# A fitted model's guesses for possibly hypothetical materials (not first-principles results)

[ML-r²SCAN with HSE06 band edges] cubic strontium nitride fluoride (Sr2NF) [#227], substitutional La impurity at the Sr site, in the growth that favours it most (remark: further charges may be stable): formation energy E_f of the defect with charge +1 for a Fermi level at the top of the valence band = -1.68 eV